Rough figures, taken from calculations and perturbed at random

Within approximate HSE06 hybrid DFT, the O–O complex (O<sub>i</sub>–O<sub>i</sub>) in α-Al<sub>2</sub>O<sub>3</sub> (R-3c, #167) is found to have a binding energy (positive if they attract) (between neutral defects) of 0.17 eV.
Be on Ga's site next to Be on Ga's site in zinc-blende GaAs (F-43m) was studied in approximate HSE06 hybrid DFT, where its binding energy (positive if they attract) (Be_Ga(-1) + Be_Ga(-1) → Be_Ga–Be_Ga(-2)) equals -0.39 eV.
The N–N complex (N<sub>O</sub>–N<sub>O</sub>) in bixbyite O<sub>3</sub>Sc<sub>2</sub> was studied in approximate HSE06 hybrid DFT, where its transition level above valence band (+3/+2) equals 1.74 eV.
Within approximate HSE06 hybrid DFT, a defect pair of a C vacancy and a vanadium substitutional on Si in 4H-CSi is found to have a binding energy (positive if they attract) (vanadium_Si(0) + v_C(+1) → vanadium_Si–v_C(+1)) of 2.37 eV.
Nb on Zr's site next to interstitial O in monoclinic ZrO2 (P21/c) was studied in approximate HSE06 hybrid DFT (remark: Nb_Zr–O_i(+1) is lower with its parts further apart), where its transition level below conduction band (+2/+1) equals 4.09 eV.
Within approximate HSE06 hybrid DFT, the Si–S complex (Si<sub>Hf</sub>–S<sub>O</sub>) in monoclinic HfO<sub>2</sub> (P2<sub>1</sub>/c, #14) (remark: a level of S_O–Si_Hf may be missing) is found to have a binding energy (positive if they attract) (between neutral defects) of 2.07 eV.
The vacancy–Si complex (V<sub>In</sub>–Si<sub>In</sub>) in bixbyite In<sub>2</sub>O<sub>3</sub> was studied in approximate HSE06 hybrid DFT (remark: the host may rearrange around Si_In–v_In(+2); the host may rearrange around Si_In–v_In(+1)), where its transition level above valence band (+2/+1) equals 0.67 eV.
The Si–Li complex (Si<sub>Ga</sub>–Li<sub>Ga</sub>) in monoclinic Ga<sub>2</sub>O<sub>3</sub> was studied in approximate HSE06 hybrid DFT, where its binding energy (positive if they attract) (Li_Ga(0) + Si_Ga(+1) → Li_Ga–Si_Ga(+1)) equals 0.44 eV.
The vacancy–P complex (V<sub>Si</sub>–P<sub>Si</sub>) in zinc-blende GeSi (alloy with ordered site occupancy) was studied in approximate HSE06 hybrid DFT (remark: P_Si–v_Si(-1) can rearrange into a lower defect; P_Si–v_Si can rearrange into a lower defect; P_Si(+1) can rearrange into a lower defect), where its binding energy (positive if they attract) (P_Si(+1) + v_Si(-2) → P_Si–v_Si(-1)) equals 0.77 eV.
The vacancy–F complex (V<sub>O</sub>–F<sub>O</sub>) in A-La<sub>2</sub>O<sub>3</sub> was studied in approximate HSE06 hybrid DFT, where its binding energy (positive if they attract) (F_O(-1) + v_O(-2) → F_O–v_O(-3)) equals 0.54 eV.
Within approximate r2SCAN meta-GGA, interstitial S diffusion in GeO<sub>2</sub> (P3<sub>1</sub>21, #152) (α-quartz, neutral) is found to have a migration barrier (along [0 0 1]) of 1.56 eV.
Li on Zn's site next to interstitial F in InGaZnO4 (P2/m) (an ordered alloy) was studied in approximate HSE06 hybrid DFT (remark: Li_Zn–F_i(+2) can rearrange into a lower defect; Li_Zn–F_i can rearrange into a lower defect; F_i(+1) can rearrange into a lower defect; F_i can rearrange into a lower defect), where its binding energy (positive if they attract) (Li_Zn(+1) + F_i(+1) → Li_Zn–F_i(+2)) equals -0.02 eV.
Within approximate r2SCAN meta-GGA, interstitial C diffusion in O<sub>3</sub>Y<sub>2</sub> (Ia-3, #206) (bixbyite, +4 charge state) is found to have a migration barrier (in all three dimensions) of 2.15 eV.
Within approximate HSE06 hybrid DFT, substitutional Pt (Pt<sub>Si</sub>) in Si is found to have a transition level above valence band (0/-1) of 0.56 eV.
The Mg–C complex (Mg<sub>B</sub>–C<sub>B</sub>) in h-BN was studied in approximate HSE06 hybrid DFT (remark: C_B–Mg_B(-2) has rearranged away from the named sites), where its binding energy (positive if they attract) (C_B(-1) + Mg_B(-1) → C_B–Mg_B(-2)) equals 0.42 eV.
The Mg–Li complex (Mg<sub>Al</sub>–Li<sub>Al</sub>) in AlN was studied in approximate HSE06 hybrid DFT, where its binding energy (positive if they attract) (between neutral defects) equals 0.93 eV.
The Zn–Al complex (Zn<sub>Ga</sub>–Al<sub>Ga</sub>) in GaN was studied in approximate HSE06 hybrid DFT, where its binding energy (positive if they attract) (Al_Ga(0) + Zn_Ga(-1) → Al_Ga–Zn_Ga(-1)) equals 0.26 eV.
The P–C complex (P<sub>Si</sub>–C<sub>N</sub>) in β-N<sub>4</sub>Si<sub>3</sub> was studied in approximate HSE06 hybrid DFT, where its transition level above valence band (0/-2) equals 4.79 eV.
Within approximate HSE06 hybrid DFT, the vacancy–As complex (V<sub>O</sub>–As<sub>Si</sub>) in alpha-quartz O<sub>2</sub>Si (P3<sub>2</sub>21, #154) is found to have a binding energy (positive if they attract) (Fermi level at the conduction band's bottom) of 1.38 eV.
Within approximate r2SCAN meta-GGA, interstitial Cl diffusion in LiO<sub>3</sub>Ta (R3c, #161) (rhombohedral, -1 charge state) (remark: In r2SCAN another form that isn't compact lies up to 0.3 eV below the one that the barrier counts from) is found to have a migration barrier (in all three dimensions) of 0.91 eV.
Diffusion of the Al<sub>Ir</sub>-V<sub>Ir</sub> complex in Ir was studied in approximate r2SCAN meta-GGA, where its migration barrier (in all three dimensions) equals 2.44 eV.
Within approximate HSE06 hybrid DFT, the Cl–Cl complex (Cl<sub>Te</sub>–Cl<sub>Te</sub>) in TeZn (remark: the host may rearrange around Cl_Te–Cl_Te(0); the host may rearrange around Cl_Te–Cl_Te(-2)) is found to have a transition level above valence band (0/-2) of 2.14 eV.
Within approximate HSE06 hybrid DFT, the Zn–Zn complex (Zn<sub>Cu</sub>–Zn<sub>Cu</sub>) in Cu<sub>2</sub>O (Pn-3m, #224) is found to have a binding energy (positive if they attract) (between neutral defects) of 0.83 eV.
Within approximate r2SCAN meta-GGA, diffusion of the Mg<sub>Au</sub>-V<sub>Au</sub> complex in Au is found to have a migration barrier (in all three dimensions) of 0.06 eV.
Na migration by the vacancy mechanism in BeO (P63mc) (wurtzite, on Be's site, paired with a vacancy of Be, charge -3) was studied in approximate r2SCAN meta-GGA (remark: The guest and the vacancy have formal charges of one sign, so they may repel, and be kept together only by the definition), where its migration barrier (within the (0 0 1) plane) equals 2.01 eV.
Within approximate HSE06 hybrid DFT, N on O's site next to Ta on Sn's site in rutile SnO2 (P42/mnm) (remark: N_O–Ta_Sn(+6) may not be converged; the host may rearrange around N_O–Ta_Sn(+6)) is found to have a transition level above valence band (+6/+1) of 0.99 eV.
Within approximate HSE06 hybrid DFT, the Y–C complex (Y<sub>Zr</sub>–C<sub>O</sub>) in HfO<sub>4</sub>Zr (Pc, #7) (alloy with ordered site occupancy) is found to have a binding energy (positive if they attract) (C_O(+2) + Y_Zr(-1) → C_O–Y_Zr(+1)) of 0.69 eV.
Within approximate r2SCAN meta-GGA, interstitial Zr diffusion in GaP (+1 charge state, unpaired electrons: 3) (remark: If the spin changes on the way, to 1 unpaired electrons, the barrier in r2SCAN could be as low as 1.49 eV; If the spin changes on the way, to 1 unpaired electrons, the barrier in HSE06 could be as low as 1.59 eV) is found to have a migration barrier (in all three dimensions) of 2.4 eV.
N on O's site next to interstitial H in anatase TiO2 (I41/amd) was studied in approximate HSE06 hybrid DFT (remark: the host may rearrange around N_O–H_i(+8); N_O–H_i(+8) may not be converged; the host may rearrange around N_O(+7); N_O(+7) may not be converged), where its binding energy (positive if they attract) (N_O(+7) + H_i(+1) → N_O–H_i(+8)) equals -0.33 eV.